At the ML-r²SCAN level, CaSbAsO6 in P312 shows a longitudinal e_max of 0.2 C/m².

According to ML-r2SCAN+rVV10 and r2SCAN, Mg7Mn4Zn8CdSe20 in P63mc, No. 186 has a longitudinal e_max of 0.2 C/m².

According to ML-r2SCAN+U and HSE06, MgZn6SnO8 in Pmn21 has a longitudinal e_max of 1.4 C/m².

According to ML-r2SCAN+rVV10 and r2SCAN, Sr3ScInSb4 in Cc, No. 9 has a longitudinal e_max of 0.5 C/m².

According to ML-r²SCAN, BeS in F-43m, No. 216 has a longitudinal e_max of 0.2 C/m².

According to ML-r²SCAN, KNa2RhH6 in C2, No. 5 has a longitudinal e_max of 0.2 C/m².

At the ML-r²SCAN level, KHSeO4 in P1 shows a longitudinal e_max of 0.3 C/m².

At the ML-r²SCAN level, Nb4Pt5Sn5 in I-4, No. 82 shows a longitudinal e_max of 0.3 C/m².

At the ML-r²SCAN level, GdCuAgO4 in P21 shows a longitudinal e_max of 0.4 C/m².

According to ML-r2SCAN+U and HSE06, Cs2UF6 in P-62m has a longitudinal e_max of 0.2 C/m².

According to ML-r2SCAN+rVV10 and r2SCAN, Zn3TeSe2 in Cc, No. 9 has a longitudinal e_max of 0.0 C/m².

According to ML-r2SCAN+U and HSE06, Be3MnO4 in Pmn21, No. 31 has a longitudinal e_max of 0.8 C/m².

According to ML-r²SCAN, SrNa2F8 in I422, No. 97 has a longitudinal e_max of 0.0 C/m².

According to ML-r2SCAN+rVV10 and r2SCAN, Mg2CdZn2Se5 in Imm2, No. 44 has a longitudinal e_max of 0.2 C/m².

At the ML-r2SCAN+U and HSE06 level, Li2VO(SeO4)2 in I4cm, No. 108 shows a longitudinal e_max of 0.2 C/m².

According to ML-r2SCAN+U and HSE06, Sr3MnO4 in Pmn21, No. 31 has a longitudinal e_max of 1.1 C/m².